Values estimated by a neural network

Formula; Symmetry; Case; Functional; Remark; Result
MgSiN2; P41212; -; ML-r2SCAN; -; ion-clamped dielectric constant 3.99
GaPO3 (0001); P6_3/mmc, No. 194; from the bulk band edges; ML-r2SCAN+U; -; valence band maximum below the vacuum level 6.27 eV
amorphous Bi58Ni22Ta20 oxide; -; -; ML-r2SCAN with HSE06's shift; "a learned potential made the glass; this method failed a lab check"; predicted optical band gap (Tauc) 3.49 eV
CaGaF5; P212121; (001) surface; ML-r2SCAN; -; surface energy 0.55 J/m2